A fitted model's guesses for real and hypothetical materials (not calculations):

ML-DFT-r2SCAN gives Y3Sc5GeS14 in P321 a transverse sound speed of 2.94 km/s.
ML-DFT-r2SCAN predicts that orthorhombic intermetallic Y2ZrIrZn in Imm2, #44 has a resistivity times mean free path of 16.6 ×10⁻¹⁶ Ω m².
ML-r2SCAN+U+rVV10 and HSE06 gives triclinic C10H16MgO10 in P-1, #2 an electronic polarisability of 25.6 Å³ per formula unit.
ML-r2SCAN with spin–orbit coupling predicts that cubic Y2Te3 (diyttrium tritelluride) in Ia-3, #206 has a valence spin splitting coefficient α of 0.0000 eV Å.